# Neural-network predictions for real and hypothetical materials

[ML-r2SCAN+rVV10 with HSE06 band edges] I4/mcm SrS2(112) on I4/mmm BaO2(001): valence band offset E_v(film) − E_v(substrate) = 1.91 eV
[ML-r2SCAN+rVV10 with HSE06 band edges] cubic TiPtGe (100)/tetragonal AgIn5Se8 (001) junction: valence band offset E_v(film) − E_v(substrate) = 0.59 eV
[ML-r2SCAN+rVV10 with HSE06 band edges] hexagonal boron nitride (0001)/orthorhombic copper cadmium germanium sulfide (010) junction: valence band offset E_v(film) − E_v(substrate) = -0.84 eV
[ML-r2SCAN+rVV10 with HSE06 band edges] P41212 TeO2(110) on P4/nmm LaSF(001): valence band offset E_v(film) − E_v(substrate) = -0.02 eV
[ML-r2SCAN+rVV10 with HSE06 band edges] Pnnm RuP2(101) on P63/mmc MoTe2(0001): valence band offset E_v(film) − E_v(substrate) = 0.16 eV
[ML-r2SCAN+rVV10 with HSE06 band edges] P42/mnm MgF2(100) on Cmc21 SrBi2Ta2O9(100): valence band offset E_v(film) − E_v(substrate) = -2.66 eV
[ML-r2SCAN+rVV10 with HSE06 band edges] hexagonal gallium(II) sulfide (0001)/cubic silicon (111) junction: valence band offset E_v(film) − E_v(substrate) = -0.81 eV
[ML-r2SCAN+rVV10 with HSE06 band edges] Fm-3m Rb2O(100) on Fm-3m SrSe(100), fit 2: valence band offset E_v(film) − E_v(substrate) = 2.04 eV
[ML-r2SCAN+rVV10 with HSE06 band edges] F-43m AlP(111)B on Pnma MoO3(100): valence band offset E_v(film) − E_v(substrate) = 2.26 eV
[ML-r2SCAN+rVV10 with HSE06 band edges] rhombohedral KLaTe2 (01-12)/cubic iridium triphosphide (110) junction, lattice match 2: valence band offset E_v(film) − E_v(substrate) = -1.40 eV
[ML-r2SCAN+rVV10 with HSE06 band edges] tetragonal zirconium silicate (110)/rhombohedral zinc metatitanate (0001) junction: valence band offset E_v(film) − E_v(substrate) = -1.71 eV
[ML-r2SCAN+rVV10 with HSE06 band edges] cubic lithium iodide (111)/orthorhombic strontium metavanadate (100) junction: valence band offset E_v(film) − E_v(substrate) = 3.57 eV